Learned estimates of DFT results for known or invented materials.

compound  symmetry  theory  result
Cu7V3Mn2H3O19  No. 8  ML-HSE06  predicted band gap 2.1 eV
ZrGe on AlGaN2(10-10)  -  ML-r2SCAN  interface energy 1.0 J/m²
CdSnP2 (100) [I-42d] with a Ca3SiO (110) [Pnma] overlayer  -  ML-r²SCAN+rVV10 with HSE06 band edges  valence offset (film less substrate) 0.9 eV
CrFe3N2As2  No. 10  ML-r2SCAN  shear modulus 56 GPa